Surrogate-model predictions

The B_In-O_Zn pair in InGaZnO4 in P2/m (an ordered alloy) was studied in ML-HSE06, where its binding energy of the pair in charge state 0 equals 0.65 eV.

F on C's site next to interstitial C in 4H-SiC was studied in ML-estimated HSE06, where its binding energy (positive if they attract) (F_C(+1) + C_i(0) → F_C–C_i(+1)) equals 4.32 eV.

The N_O-Na_Ge pair in rutile GeO2 was studied in ML-HSE06 (remark: shallow levels aren't counted), where its transition level below conduction band (+3/+1) equals 2.59 eV.

Nb in interstitial configuration [+4] in Al2O3 in C2/m (θ-phase) was studied in surrogate r2SCAN, where its kinetic barrier to long-range diffusion equals 1.68 eV.

A complex of N occupying one Ga site and a vacancy on the N sublattice at nearest-neighbour separation in hexagonal GaN was studied in estimated HSE06 (remark: shallow levels aren't counted), where its +2/+1 thermodynamic level (from VBM) equals 1.25 eV.

Within ML-predicted HSE06, the Sn_Sc-Mn_i pair in bixbyite Sc2O3 is found to have a reaction energy gain for Sn_Sc(+1) + Mn_i(+2) → Sn_Sc–Mn_i(+3) of -0.44 eV.

Within ML-HSE06, F on the O sublattice next to a single Ag atom replacing Zr in monoclinic ZrO2 in P21/c is found to have a binding energy in the neutral charge state of 4.9 eV.

Within estimated HSE06, one Mo atom in place of a host Ga atom and Fe occupying one Ga site on neighbouring sites in monoclinic Ga2O3 is found to have a binding energy for E_F pinned at the conduction band's bottom of 0.05 eV.

The first-neighbour pair formed by one Nb atom in place of a host Hf atom and the N_O substitutional defect in polar orthorhombic HfO2 was studied in estimated HSE06, where its fixed-charge binding energy for N_O(+5) + Nb_Hf(+1) → N_O–Nb_Hf(+6) equals -0.27 eV.

Within ML-r2SCAN, Ca_Ti with a neighbouring V_Ti in the -6 charge state in TiO2 in I41/amd (anatase) is found to have a diffusion barrier of 2.23 eV.

N on O's site next to S on O's site in bixbyite In2O3 in Ia-3 was studied in surrogate HSE06, where its reaction energy gain for N_O(+1) + S_O(0) → N_O–S_O(+1) equals 1.64 eV.

The 1NN complex of B substituting for Al with Al at an interstitial site in wurtzite AlN was studied in ML-estimated HSE06, where its fixed-charge binding energy (q = +3) equals 2.08 eV.

Li(Ga) diffusing via V(Ga) carrying total charge +1 in GaSb in F-43m (zinc-blende) was studied in ML-predicted HSE06, where its kinetic barrier to long-range diffusion equals 1.32 eV.

Within surrogate HSE06, Br substituting for S next to the B-on-Mo substitution in bulk 2H-MoS2 (remark: shallow levels aren't counted) is found to have a 0/-1 ionization level above the VBM of 0.25 eV.

The S_N-V_N pair in the 0 charge state in Si2N2O in Cmc21 (orthorhombic) was studied in surrogate r2SCAN, where its kinetic barrier to long-range diffusion equals 4.68 eV.

Within surrogate r2SCAN, O-site Si with an adjacent O vacancy carrying total charge 0 in ZnO in P63mc (wurtzite) is found to have a rate-limiting migration barrier of 2.13 eV.